{"compound": "trigonal MgMnSe2", "space_group": "P3m1, No. 156", "system": "300 K", "method": "ML-DFT (r2SCAN)", "heat capacity weighted anharmonic linewidth percent of frequency": 1.0}
{"compound": "rhombohedral CNd2Sn", "space_group": "R-3m, No. 166", "method": "ML-DFT (r2SCAN)", "permittivity at 633 nm (ε2)": 15}
{"compound": "SiCr3O9", "space_group": "Cc", "method": "ML-hybrid DFT (HSE06)", "lead of parallel spins over the best other order [meV per magnetic atom]": -2}
{"compound": "orthorhombic GeNi2U2", "space_group": "Cmc2_1, No. 36", "method": "ML-DFT (r2SCAN)", "longitudinal sound speed [km/s]": 3.7}
{"compound": "Mg12Al3Co7Pd2Pt18", "space_group": "C2/c", "method": "ML-DFT (r2SCAN)", "interband ε2 (1 eV)": 42}
{"compound": "trigonal BCTc2", "space_group": "P-3m1, No. 164", "method": "ML-DFT (PBEsol)", "volume [Å³ per atom]": 10.0}
{"compound": "monoclinic RhS4V2", "space_group": "C2/m, No. 12", "method": "ML-DFT (r2SCAN)", "isochoric specific heat at 298 K [J/(g K)]": 0.46}
{"compound": "hexagonal As3SbY4", "space_group": "P6_3/mmc, No. 194", "method": "ML-DFT (r2SCAN)", "reflectance (633 nm) [%]": 36}
{"compound": "rhombohedral Se19Sr4V2Zr8", "space_group": "R-3m, No. 166", "method": "ML-DFT (r2SCAN)", "universal anisotropy index": 1.0}
{"compound": "orthorhombic AsBr2CeLi2S3", "space_group": "Pnma, No. 62", "method": "ML-hybrid DFT (HSE06)", "estimated least direct gap [eV]": 3.0}
{"compound": "Co2Pd3AuSe", "space_group": "P1", "method": "ML-DFT (r2SCAN)", "permittivity at 633 nm (ε1)": -4}
{"compound": "orthorhombic Al3Cu2PdSc2Zr", "space_group": "Amm2, No. 38", "method": "ML-DFT (r2SCAN)", "interband ε2 (0.75 eV)": 38}